Calculated results with some random noise added

| formula | space group | case | functional | remark | result |
|---|---|---|---|---|---|
| ferroelectric orthorhombic HfO2 | - | first-neighbour pair formed by one Si atom in place of a host Hf atom and the Sc_Hf substitutional defect | approximate HSE06 | the host may rearrange around Sc_Hf–Si_Hf(+1) | transition level below conduction band (+1/0) 6.05 eV |
| wurtzite AlN | - | substitutional Y on the Al sublattice beside Be at an Al site | approximate HSE06 | the host may rearrange around Be_Al–Y_Al(+1) | ε(+1/0) − E_V 0.3 eV |
| α-Al2O3 | R-3c | vacant O site next to a V_O vacancy | approximate HSE06 | - | transition level above valence band (0/-1) 6.67 eV |
| HfZrO4 | Pc | Al_Zr-Ti_Hf complex, an ordered alloy | approximate HSE06 | - | ε(0/-1) referenced to the valence band edge 1.41 eV |
| silicon | - | Zn substituting for Si paired with the Cu_i defect at nearest-neighbour distance | approximate HSE06 | - | +1/0 charge-state transition energy above the VBM 0.27 eV |
| rock-salt MgO | - | B on Mg's site next to Ti on Mg's site | approximate HSE06 | B_Mg–Ti_Mg(-3) can rearrange into a lower defect; B_Mg–Ti_Mg(-3) has rearranged away from the named sites; the host may rearrange around B_Mg–Ti_Mg(-3); some electrons of B_Mg–Ti_Mg(-3) may be the host's own; B_Mg–Ti_Mg can rearrange into a lower defect; some electrons of B_Mg(-2) may be the host's own | binding energy (attraction positive) for B_Mg(-2) + Ti_Mg(0) + e⁻ → B_Mg–Ti_Mg(-3) 1.58 eV |
| BN | - | F_int in the -1 charge state, zinc-blende | approximate r2SCAN | r2SCAN's barrier changed by -0.42 eV from the smaller supercell to the larger, so it may not be converged in the cell's size | migration energy (in all three dimensions) 1.9 eV |
| zinc-blende GaAs | F-43m | O_As-V_As pair | approximate HSE06 | the host may rearrange around O_As–v_As(+2); O_As–v_As can rearrange into a lower defect; v_As can rearrange into a lower defect | binding energy (positive if they attract) (Fermi level at the valence band's top) 0.36 eV |